All results below come from a machine-learned surrogate that estimates what the named method would give; none is a calculation or measurement. Some random noise has been added.

For a system consisting of a layer of Mo(110) on a substrate of Ti-ended PbTiO3(100) (tetragonal perovskite structure) with H at a coverage of 0.89 ML sandwiched between them (remark: this method failed a lab check: a work of adhesion's change between two substrates), the estimated r2SCAN+rVV10 work of separation is about 0.51 J/m².
The predicted segregation energy (minimum dopant energy over interface sites minus its energy within the semiconductor) for a single In atom replacing Si placed at the PdH-on-Si(111) interface (remark: an idealized interface), using estimated r2SCAN, is -2.1 eV.
The film-substrate work of separation (including relaxation, with the impurity remaining on the surface where it is more stable) that estimated r2SCAN assigns to the interface between Au(111) and Ga2O3(11-20) (corundum structure) containing O impurities at 3.9e14 cm⁻² (remark: not checked against measurements) is 0.7 J/m².
The estimated r2SCAN functional places the relaxed work of adhesion for the Cu(111)/YTaO4(010) (M′-fergusonite structure) junction incorporating B at a coverage of 0.60 ML (remark: not checked against measurements) at 0.6 J/m2.
The table lists the estimated HSE06 total vacancy-dopant binding energy for a vacant site bordered by two Se and one Te in substitutional positions in Si (remark: all defects neutral) as 8.1 eV.
With estimated r2SCAN, the impurity-modified work of separation for the Pd(111)/cubic perovskite-type KTaO3(110) interface with 5.9e14 Ti atoms per square centimetre (remark: not checked against measurements) is 1.3 J/m².
Method: estimated r2SCAN+rVV10; property: relaxed separation energy per unit area; structure: Nb(110) on Si-ended X1 oxyorthosilicate-type La2SiO5(010) with N at a coverage of 3/4 ML trapped beneath the film (remark: this method failed a lab check: a work of adhesion's change between two substrates); value: 1.1 J/m2.
We report the estimated HSE06 pair binding energy (energy of the isolated neutral defects minus that of the neutral pair) for Ag at an interstitial site adjacent to Au occupying one Ge site in Ge as 1.2 eV.
For the complex formed when an interstitial S atom joins a vacancy whose nearest neighbours include four Si in germanium, the estimated HSE06 sequential binding energy (energy with which the preformed neutral cluster holds one further neutral interstitial) is about 3.6 eV.
We consider substitutional In in the interfacial region of Cr/SiGe(001) (remark: an idealized interface), for which the estimated r2SCAN minimum segregation energy (interface minus semiconductor interior, at the most favourable site) is about -0.91 eV.
Note on a defect pair in Sc2O3 with one Cl atom in an interstitial position next to interstitial Cl: neutral-state binding energy with estimated HSE06 is about 0.49 eV.
For the neutral-pair binding energy of a defect pair in monolayer MoS2 with one Na atom adsorbed on the sheet next to one Sb atom in place of a host S atom, estimated HSE06 yields 1.4 eV.
Applied to a pair of adjacent defects in GaAs (F-43m) comprising one Ni atom in an interstitial position and Ag on the Ga sublattice (remark: all defects neutral), estimated HSE06 gives the defect-pair binding energy as about 1.69 eV.
For the relaxed work of separation for the W(110)/ZrN(001) (rock salt structure) stack with an amount of Cr equivalent to 0.42 ML between the layers (remark: not checked against measurements), the estimated r2SCAN value is 2.97 J/m².
The estimated r2SCAN+rVV10 prediction for the work of separation after relaxation of the W(110)/WC-ended W2C(110) (ζ-Fe2N structure) stack with Al at a dose of 8.8e14 cm^-2 between the layers (remark: this method has passed no lab check, and failed one on pairs that react) is 3.5 J/m².
Estimated HSE06 puts the total vacancy-dopant binding energy for a monovacancy with three Sn and one N substituted in its first shell in silicon (remark: all defects neutral) at 5.2 eV.
The short answer is that the estimated r2SCAN+rVV10 relaxed separation energy per unit area for Ca(001) bonded to WC-ended W2C(110) (ζ-Fe2N structure) with 11.7 N atoms per square nanometre in between (remark: this method has passed no lab check, and failed one on pairs that react) is 2.8 J/m².
